orthorhombic KBaNb₂O₆F (Ima2) | ML-DD-r²SCANH with spin-orbit coupling | estimated band gap: 4.80 eV
elpasolite Cs₂KCeF₆ | ML-DFT-HSE06 | estimated band gap: 3.83 eV
RbPrSe4 (C2) | ML-DFT-HSE06 (remark: 4f levels left out) | estimated band gap: 1.54 eV
triclinic C₃₀H₂₈Cu₂N₆O₁₂ (P1̄) | ML-DFT-HSE06 | estimated band gap: 3.46 eV
C22H12S (P21) | ML-DFT-HSE06 | estimated band gap: 2.49 eV
trigonal Ba₃CeTm₂O₉ (P3̄m1) | ML-DFT-HSE06 (remark: 4f levels left out) | estimated band gap: 0.00 eV
orthorhombic Ba₃GaN₃ (Cmcm) | ML-DFT-HSE06 | estimated band gap: 0.98 eV
hexagonal NaI (P6₃mc) | ML-G0W0 with spin-orbit coupling | estimated band gap: 6.17 eV
Zn2Sn12GeAs3Se6 (Imm2) | ML-DFT-HSE06 | estimated band gap: 0.00 eV
NaPt(CrO4)2 (C2/m) | ML-DFT-HSE06 | estimated band gap: 0.64 eV
triclinic Ca₅MgFe₄(CO₃)₁₂ (P1̄) | ML-DFT-HSE06 | estimated band gap: 3.06 eV
monoclinic Mg₁₆Al₁₂F (Cm) | ML-DFT-HSE06 | estimated band gap: 0.00 eV